* Be5P2Te2 in Pbam: ML-r²SCAN+rVV10 cohesive energy 3.73 eV/atom
* LuCoB2 in Pnma: ML-r²SCAN bulk over shear modulus 1.40
* NaTa10BPt7O10 in P-6: ML-r²SCAN daylight through a 10 nm film 32.8 %
* NaCdZn2(BO3)2F in P-31c: ML-r²SCAN mean longitudinal polar phonon 51.0 meV
* BeTlFeAg2SnS6 in Pc: ML-r²SCAN+rVV10 distance to the next valence band 0.010 eV
* SrCa4Co2N4 in P4/ncc: ML-r²SCAN highest longitudinal phonon frequency at gamma 745 cm-1
* Nb6Mo5Ru in Immm: ML-r²SCAN density 9.6 g/cm³
* SrMg2Cu4 in I4/mcm: ML-r²SCAN bulk over shear modulus 2.37
* Zr2CSe2 in R-3m: ML-r²SCAN cohesive energy 6.09 eV/atom
* NaGd(SeO3)(SeO4) in P21/c: ML-r²SCAN hole mass (along c) 5.3 m_e
* Rb2HI2F in P-4m2: ML-r²SCAN+rVV10 shifted to the HSE06 gap Abbe number 27.6
* ScAg2Sn13Au4 in Im-3: ML-r²SCAN elastic constant (C44) 18.9 GPa